Estimates, from a fitted model

In Cs2AgLaBr6, ML-estimated elastic constant C11 is 32 GPa.
Similarly, the ML-estimated elastic constant C11 of RbBaF3 is 74 GPa.
Zr0.92Al0.08, ML-estimated C_11: 117 GPa (RT)